Estimated by a model fitted to DFT

According to estimated r²SCAN+rVV10, Nb3B4(001) on a Tm(0001) substrate has a work of separation W_sep of 3.64 J m-2.

According to estimated r²SCAN+rVV10, P63/mmc Mg(0001) on R-3m Ge4As2Te7(0001) (remark: this method failed a lab check: work of separation) has a work of separation W_sep of 0.65 J m-2.

According to estimated r²SCAN+rVV10, Na(110) on a CuAu(001) substrate has a work of separation W_sep of 1.55 J m-2.

At the estimated r²SCAN+rVV10 level, LaZn5(0001) on a WS2(0001) substrate (remark: this method failed a lab check: work of separation) shows a work of separation W_sep of 0.77 J m-2.

At the estimated r²SCAN+rVV10 level, WC(10-10) on an Y3Ge5(011) substrate shows a work of separation W_sep of 2.66 J m-2.

At the estimated r²SCAN+rVV10 level, Fd-3m ScNi2(110) on P63/m Ti3Se4(10-10) shows a work of separation W_sep of 2.15 J m-2.

At the estimated r²SCAN+rVV10 level, Cu(111) on a Si-ended CoSi(111) (FeSi structure) substrate (remark: this method has passed no lab check, and failed one on pairs that react) shows a work of separation W_sep of 3.19 J m-2.

According to estimated r²SCAN+rVV10, ScPt3(100) on a SrP(10-10) substrate (remark: this method failed a lab check: work of separation) has a work of separation W_sep of 2.59 J m-2.

According to estimated r²SCAN+rVV10, α-W(110) on an AuSn(10-10) substrate has a work of separation W_sep of 2.84 J m-2.

According to estimated r²SCAN+rVV10, Pnnm CrB4(100) on Pm-3m LaMg(110) has a work of separation W_sep of 3.67 J m-2.

At the estimated r²SCAN+rVV10 level, Fe2B(101) on a hexagonal Co(10-10) substrate shows a work of separation W_sep of 4.74 J m-2.

At the estimated r²SCAN+rVV10 level, ThTe(111) on a Cu3Au(110) substrate shows a work of separation W_sep of 3.25 J m-2.

At the estimated r²SCAN+rVV10 level, Fe3C(010) on a Mo2C(010) substrate shows a work of separation W_sep of 5.2 J m-2.

At the estimated r²SCAN+rVV10 level, Pm-3n V3Sb(110) on Fm-3m BaTe(100) (remark: this method failed a lab check: work of separation) shows a work of separation W_sep of 1.36 J m-2.

According to estimated r²SCAN+rVV10, P63/mmc Ti(10-11) on P-421c Pd4S(100) has a work of separation W_sep of 5.3 J m-2.

According to estimated r²SCAN+rVV10, ZrB2(11-20) on an YBO3(100) substrate (remark: this method failed a lab check: work of separation) has a work of separation W_sep of 1.84 J m-2.